Machine-learning estimates, not calculations

We ran ML-r2SCAN+rVV10 on a film of P-3m1 tantalum hemicarbide (0001) on P4/mmm iron platinum (101) and found that its W_sep is 5.08 J/m².
We ran ML-r2SCAN+rVV10 on a film of Fm-3m holmium monosulfide (100) on Pnnm copper diselenide (001) and found that its W_sep is 1.37 J/m².